Output of a DFT surrogate for materials that may not exist (not first-principles results).

| Formula | Space group | Method | Refractive index n in the crystallographic c direction at λ = 589 nm |
|---|---|---|---|
| BaAl2Se4 | Cccm | ML-r2SCAN+rVV10 shifted to the HSE06 gap | 2.27 |